compound	symmetry	system	theory	remark	result
Zr₃AlN₄(110) surface	#221	-	ML-DFT (r2SCAN)	-	vacuum work function 2.4 eV
Ta host with B solute at T = 550 K	-	-	ML-DFT (r2SCAN)	-	Gibbs energy of GB segregation -2.6 eV
Al0.125Ga0.875P/GaP on GaAs(001)	-	-	ML-HSE06+SOC	this method failed a lab check	conduction band lineup (GaP measured from Al₀.₁₂₅Ga₀.₈₇₅P) 0.0 eV
In₂AlYCa₅S₁₁	#40	-	ML-HSE06+D3	-	static dielectric constant κ 13
MgNa₂Si₅O₁₂	#13	magnesium-site palladium	ML-DD-RSH-CAM	further charges may be stable	ε(-/0) − E_v 7.8 eV
NbSnSmO₆	#163	-	ML-PBE0	-	optical dielectric constant 4.0
Nb₃Ga₂ deposited on InP(001)	-	-	ML-DFT (r2SCAN)	-	interfacial energy 0.2 J m-2
In₂IrMg	#160	-	ML-DFT (r2SCAN)	-	E_form -0.3 eV per atom
CsCl-type HoRh(100) deposited on cubic GaAs(111)A, lattice match 3	-	-	ML-r2SCAN+rVV10	this method failed a lab check	separation work 3.0 J m-2
SrGe₂Bi₂O₈(001) surface	#62	from the bulk band edges	ML-hybrid DFT (HSE06)	-	valence band maximum below the vacuum level 6.5 eV
Pt₃Sn(111)/K-terminated KMgF₃(001)	-	-	ML-r2SCAN+rVV10	this method failed a lab check	ideal work of separation (W_sep) 0.4 J m-2
BiY₆O₆F₉	#21	-	ML-DFT (r2SCAN)	-	m_h* 1.8 mₑ
C₇H₁₂N₄Fe₃S	#15	-	ML-r2SCAN+rVV10	-	conduction-band effective mass 11 mₑ
Ag₄Ga₁₂In₆Zn(022̄1) surface	#166	-	ML-DFT (r2SCAN)	-	surface energy per unit area 0.5 J m-2
cesium aluminate	#122	-	ML-r2SCAN+rVV10	-	rigidity modulus 40 GPa
zirconium diantimonide(001) surface	#62	-	ML-DFT (r2SCAN)	-	surface energy per unit area 0.8 J m-2